monoclinic CoNb2TaP6O24 (space group C2/c) by ML-r²SCAN+U shifted to the HSE06 gap -> direct absorption edge (α = 10 μm⁻¹) 3.6 eV